{"compound": "amorphous Mg₀.₈Sc₀.₂O₁.₁–4H-SiC interface", "method": "ML-r2SCAN with hybrid band edges", "remark": "a learned potential made the glass; this method failed a lab check", "electron injection barrier [eV]": 0.1}
{"compound": "amorphous Ta₀.₇Si₀.₃Te₂.₃₅–4H-SiC interface", "method": "ML-r2SCAN with hybrid band edges", "remark": "a learned potential made the glass; this method failed a lab check", "electron injection barrier [eV]": 0.5}